# Machine-learning estimates for materials that may not exist (not first-principles results)

a-Ge<sub>6</sub>Se<sub>54</sub>Si<sub>40</sub> by ML-DFT (r2SCAN) (remark: a learned potential made the glass) -> static relative permittivity 8.1
amorphous Al64La22Si14 oxide by ML-DFT (r2SCAN) (remark: a learned potential made the glass) -> static relative permittivity 11.4
a-H<sub>0.52</sub>B<sub>0.48</sub> (mass density 2.102 g cm⁻³) by ML-DFT (r2SCAN) (remark: a learned potential made the glass) -> static relative permittivity 8.4
amorphous Se24Ga5Te71 by ML-DFT (r2SCAN) (remark: a learned potential made the glass) -> static relative permittivity 31.2
a-Si<sub>0.44</sub>Zn<sub>0.41</sub>B<sub>0.15</sub>O<sub>1.515</sub> by ML-DFT (r2SCAN) (remark: a learned potential made the glass) -> static relative permittivity 6.67
amorphous Si72La28 oxynitride with 65% N by ML-DFT (r2SCAN) (remark: a learned potential made the glass) -> static relative permittivity 13.6
a-Si<sub>0.67</sub>Al<sub>0.33</sub>O<sub>x</sub>N<sub>y</sub> (N/(N+O) = 0.1) by ML-DFT (r2SCAN) (remark: a learned potential made the glass) -> static relative permittivity 5.38
a-Te<sub>0.83</sub>Si<sub>0.12</sub>Zr<sub>0.05</sub>O<sub>2</sub> by ML-DFT (r2SCAN) (remark: a learned potential made the glass) -> static relative permittivity 19.5
amorphous Sc40C40H20 at 1.916 g/cm³ by ML-DFT (r2SCAN) (remark: a learned potential made the glass) -> static relative permittivity 15.3
amorphous Si65La23Li12 oxide by ML-DFT (r2SCAN) (remark: a learned potential made the glass) -> static relative permittivity 8.7
amorphous In65W18Ta17 oxide by ML-DFT (r2SCAN) (remark: a learned potential made the glass) -> static relative permittivity 16.9
amorphous Hf73Si23Zr4 oxynitride with 20% N by ML-DFT (r2SCAN) (remark: a learned potential made the glass) -> static relative permittivity 17.0